At the ML-r2SCAN+rVV10 level, Pnma Ca2GeO4(101) on R-3m Bi4Te3(01-15) shows an interface dipole (ID) of -1.86 eV. At the ML-r2SCAN+rVV10 level, trigonal Ag2BaS2(0001) on a Nb3N5(001) (Cmcm) substrate shows an interface dipole (ID) of 0.04 eV. According to ML-r2SCAN+rVV10, hexagonal MoP(0001) on a chalcopyrite CuAlTe2(001) substrate, fit 2 has an interface dipole (ID) of -1.38 eV. According to ML-r2SCAN+rVV10, cubic ScPt(110) on a monoclinic BiVO4(010) substrate has an interface dipole (ID) of -1.45 eV. At the ML-r2SCAN+rVV10 level, Pbcn AlTaO4(010) on F-43m ZnTe(110), fit 2 shows an interface dipole (ID) of -0.24 eV. At the ML-r2SCAN+rVV10 level, TiO2(110) (P42/mnm) on a monoclinic LaTaO4(100) substrate shows an interface dipole (ID) of 1.34 eV. At the ML-r2SCAN+rVV10 level, hexagonal GaN(11-20) on a cubic Mg3NF3(100) substrate shows an interface dipole (ID) of 1.45 eV. According to ML-r2SCAN+rVV10, hexagonal NbAu2(10-10) on a hexagonal Li3P(0001) substrate has an interface dipole (ID) of 2.40 eV.